Throughout this document, values are a machine-learned model's estimates of what the named functional would produce, not calculations or measurements. Some random noise has been added.

The predicted interfacial work of separation (both surfaces relaxed, impurity retained by the one that binds it more strongly) for the Ni(111)/Al2O3(100) (β-gallia structure) stack with 1/2 ML of C between the layers (remark: this method failed a lab check: a work of adhesion's change between two substrates), using ML-r2SCAN+rVV10, is 0.2 J/m².
Note that the ML-r2SCAN work of separation after relaxation for an overlayer of Pt(111) on fluorite-type CeO2(111) with 6.7 atoms of O per square nanometre at the buried interface (remark: not checked against measurements) is about 0.48 J/m².
For Ce(001) bonded to Ta2C(01-12) (anti-CdI2 structure) with 0.50 ML of F in between (remark: this method has passed no lab check, and failed one on pairs that react), the relaxed separation work at the ML-r2SCAN+rVV10 level of theory is 2.8 J/m².
The impurity-modified work of separation obtained with ML-r2SCAN for a layer of Na(110) on a substrate of OsB2(110) (ruthenium diboride structure) with 9.0 H atoms per square nanometre sandwiched between them (remark: not checked against measurements) is about 0.92 J/m2.
